Surrogate-model predictions

| formula | method | remark | work of separation W_sep [J m-2] |
|---|---|---|---|
| niobium nitride (10-11) (P-6m2)/Nb2AlC (0001) (P63/mmc) stack | ML-estimated r2SCAN+rVV10 | - | 4.5 |
| Cu3Sn (001) (Pmmn)/aluminum nitride (0001)A (P63mc) stack | ML-estimated r2SCAN+rVV10 | this method failed a lab check: work of separation | 2.1 |
| Ba2ZnAs2 (010) (Ibam)/Li2AgSb (110) (F-43m) stack | ML-estimated r2SCAN+rVV10 | - | 0.6 |
| thulium oxyiodide (001) (P4/nmm)/calcium sulfide (100) (Fm-3m) stack | ML-estimated r2SCAN+rVV10 | - | 0.4 |
| Co2FeAl (111) (Fm-3m)/Ti5Se4 (100) (I4/m) stack | ML-estimated r2SCAN+rVV10 | - | 2.8 |
| zirconium silicon sulfide (001) (P4/nmm)/Rb2Se3 (010) (Cmc21) stack | ML-estimated r2SCAN+rVV10 | this method failed a lab check: work of separation | 0.3 |
| P4/nmm ZrS(001) on P21/m Ta2Se3(10-1) | ML-estimated r2SCAN+rVV10 | - | 0.5 |
| Pm-3m HfIr3(110) on Cmcm Fe3Al2Si4(021) | ML-estimated r2SCAN+rVV10 | - | 5 |
| P63/mcm Sc5Si3(0001) on Im-3m Nb(110) | ML-estimated r2SCAN+rVV10 | - | 3.4 |
| Cmcm NbB(001) on P63/mmc V2AlC(10-10) | ML-estimated r2SCAN+rVV10 | - | 2.7 |
| LuPd (100) (Pm-3m)/magnesium oxide (100) (Fm-3m) stack | ML-estimated r2SCAN+rVV10 | this method failed a lab check: work of separation | 0.9 |
| Ba2ZnN2 (101) (I4/mmm)/lutetium orthovanadate (100) (I41/amd) stack | ML-estimated r2SCAN+rVV10 | - | 0.6 |